Estimates for ideal, clean interfaces

[ML-estimated r2SCAN+rVV10] TiSi2 (001) (Cmcm) on top of W (100) (Im-3m): work of interfacial separation = 4.74 J m⁻²
[ML-estimated r2SCAN+rVV10] Fdd2 Ag2O3(010) on R-3m RbLaO2(10-14): work of interfacial separation = 1.66 J m⁻²
[ML-estimated r2SCAN+rVV10] Au (100) (Fm-3m) on top of BaTe2 (100) (I4/mcm) (remark: this method failed a lab check: work of separation): work of interfacial separation = 1.24 J m⁻²
[ML-estimated r2SCAN+rVV10] TaNi3 (010) (Pmmn) on top of ZrGe (110) (Pnma): work of interfacial separation = 3.74 J m⁻²
[ML-estimated r2SCAN+rVV10] Na (110)/Y2Si2O7 (111) interface (remark: this method failed a lab check: a work of adhesion's change between two substrates): work of separation (WoS) = 0.68 J m⁻²
[ML-estimated r2SCAN+rVV10] Ti2InN (0001) (P63/mmc) on top of VB (010) (Cmcm): work of interfacial separation = 5.7 J m⁻²
[ML-estimated r2SCAN+rVV10] Pt6Si5 (001) (P21/m) on top of Pd (110) (Fm-3m): work of interfacial separation = 4.31 J m⁻²
[ML-estimated r2SCAN+rVV10] TaB2 (10-11) (P6/mmm) on top of HoRh (111) (Pm-3m): work of interfacial separation = 3.31 J m⁻²
[ML-estimated r2SCAN+rVV10] P63/mmc V2GaC(10-10) on I-42d CuInSe2(101) (remark: this method failed a lab check: work of separation): work of interfacial separation = 1.16 J m⁻²
[ML-estimated r2SCAN+rVV10] Pm-3m TbHg(100) on Pbcn BiVO4(010) (remark: this method failed a lab check: work of separation): work of interfacial separation = 3.18 J m⁻²
[ML-estimated r2SCAN+rVV10] Pm-3m TmIn3(100) on Fm-3m TiN(100): work of interfacial separation = 1.38 J m⁻²
[ML-estimated r2SCAN+rVV10] Nb3Sn (100) (Pm-3n) on top of InTe (111) (Fm-3m): work of interfacial separation = 2.38 J m⁻²
[ML-estimated r2SCAN+rVV10] PbSe (110) (Fm-3m) on top of CdSnAs2 (110) (I-42d): work of interfacial separation = 0.87 J m⁻²
[ML-estimated r2SCAN+rVV10] Ru(0001) on CoSi2(111) (fluorite structure) (remark: this method has passed no lab check, and failed one on pairs that react): work of separation (WoS) = 4.6 J m⁻²
[ML-estimated r2SCAN+rVV10] Tl (0001)/CoSi2 (111) interface (remark: this method has passed no lab check, and failed one on pairs that react): work of separation (WoS) = 1.5 J m⁻²
[ML-estimated r2SCAN+rVV10] Be (10-11) (P63/mmc) on top of SrAgP (10-10) (P63/mmc) (remark: this method failed a lab check: work of separation): work of interfacial separation = 1.07 J m⁻²
[ML-estimated r2SCAN+rVV10] Bi (01-12) (R-3m) on top of Hf3AlN (001) (Cmcm): work of interfacial separation = 2.13 J m⁻²
[ML-estimated r2SCAN+rVV10] I4/mmm NbGa3(001) on P4/nmm BaHI(001) (remark: this method failed a lab check: work of separation): work of interfacial separation = 0.29 J m⁻²
[ML-estimated r2SCAN+rVV10] LaRu2 (111) (Fd-3m) on top of Al2O3 (0001) (R-3c) (remark: this method failed a lab check: work of separation): work of interfacial separation = 2.21 J m⁻²
[ML-estimated r2SCAN+rVV10] WSi2 (101) (I4/mmm) on top of Fe (110) (Im-3m): work of interfacial separation = 4.19 J m⁻²
[ML-estimated r2SCAN+rVV10] Fd-3m TiW(100) [bcc (100)] on Pm-3m HoRh(100): work of interfacial separation = 4.64 J m⁻²
[ML-estimated r2SCAN+rVV10] PtGe2 (101) (Pnnm) on top of TiO2 (110) (P42/mnm) (remark: this method failed a lab check: work of separation): work of interfacial separation = 0.81 J m⁻²
[ML-estimated r2SCAN+rVV10] TaN (11-20) (P-6m2) on top of Tc (0001) (P63/mmc): work of interfacial separation = 4.44 J m⁻²
[ML-estimated r2SCAN+rVV10] TaB (010) (Cmcm) on top of FeNi (100) (P4/mmm): work of interfacial separation = 4.6 J m⁻²